ML-r2SCAN+rVV10 with HSE06 band edges predicts that hydrogen at an interstitial site in TeSe [P1] (in the growth that favours it most) (remark: further charges may be stable) has an energy of defect formation with the Fermi level at the gap centre of 1.47 eV. ML-DFT-r2SCAN gives Na<sub>4</sub>Al<sub>3</sub>Ge<sub>3</sub>O<sub>12</sub>Br [P-43n] a static relative permittivity of 4.96. ML-r2SCAN+rVV10 gives double-layer FeI<sub>2</sub> (remark: this method failed a lab check) a reversible work of separation per unit interface area of 0.216 J/m2. ML-r2SCAN and r2SCAN+rVV10 predicts that Hg2Te3 [C2/c] has an electronic part of the relative permittivity (ε<sub>el</sub>) of 16.5. ML-DFT-r2SCAN predicts that ordered CuSi<sub>0.5</sub>Ge<sub>0.5</sub>TeAs [P3m1] has a bulk elastic modulus of 63 GPa. an ML model of a dielectric-dependent hybrid+SOC predicts that the interface of potassium niobate with PbHf<sub>0.25</sub>Zr<sub>0.75</sub>O<sub>3</sub> (substrate: SrHf<sub>0.25</sub>Ti<sub>0.75</sub>O<sub>3</sub>(001)) (remark: this method failed a lab check) has a conduction band offset E<sub>c</sub>(PbZr<sub>0.75</sub>Hf<sub>0.25</sub>O<sub>3</sub>) − E<sub>c</sub>(KNbO<sub>3</sub>) of 1.03 eV. ML-r2SCAN+rVV10 gives BaNaZr<sub>15</sub>Ga<sub>3</sub>Bi<sub>4</sub> [P6<sub>3</sub>/mmc] (remark: without LO-TO splitting) a highest Γ-point phonon frequency of 249 cm⁻¹. an ML model of a learned potential predicts that a-Ga<sub>8</sub>Ge<sub>9</sub>As<sub>8</sub>Te<sub>35</sub>Se<sub>40</sub> (at.%) has a mass density (ρ) of 4.83 g/cm3. ML-DFT-r2SCAN gives manganese nickel silicide (Mn<sub>2</sub>NiSi) [F-43m] a Drude plasma energy ħΩ_p of 3.20 eV. ML-r2SCAN+rVV10 predicts that ordered Mg<sub>0.5</sub>Cd<sub>0.5</sub>Se [Pc] has a bulk elastic modulus of 51.0 GPa. ML-DFT-r2SCAN gives the (14-50) face of scandium aluminum oxide (Sc<sub>3</sub>AlO<sub>6</sub>) [R-3] (from the bulk band edges) an ionization potential (IP) of 6.20 eV. an ML model of the study of adsorption in HSE06 (starting from r2SCAN's structures) gives the NiSeO<sub>3</sub> (113) surface [Pnma] a H adsorption energy (HSE06) of 0.46 eV.